A fitted model's guesses for known or invented materials.

ML-r²SCAN+rVV10 predicts that Hg3SnP2Se2 (Pnma) has a predicted bandgap energy of 0.00 eV.